Estimates, from a fitted model

# ML-estimated lattice parameter [angstroms]; ML-estimated bulk modulus [GPa]; ML-estimated total thermal conductivity [W m⁻¹ K⁻¹]; ML-estimated formation enthalpy [eV/atom]
TaOS (space group P6_3/mmc) 3.492 84 7.1 -2.0
Nb3Ru5B2 (niobium ruthenium boride) (space group P4/mbm) 6.97 295 20.9 -0.50
Co(HO)3 (space group P6_3/m) 6.63 55 3.82 -1.1
Er-Be compound ErBe13 (space group Fm-3c) 9.55 122 49.9 -0.18
SrF0.9Cl0.1BiS2 (space group P4/nmm) 4.063 53 1.41 -1.9
Ca-Ga-Ni compound Ca36Ga5Ni8 (space group P-43m) 8.70 28.8 10.4 -0.21
Na2TeNiGe3 (space group Fd-3m) 9.93 39.1 2.80 -0.38
La-Pd compound LaPd2 (space group Fd-3m) 7.91 108 21.4 -0.8